formula, symmetry, theory, remark, highest zone-center phonon frequency [cm⁻¹]
KSrRuO3(OH), P21, ML-r2SCANh, without LO-TO splitting, 3222
Ce2ReC2, Pnma, ML-DFT (r2SCAN), without LO-TO splitting, 844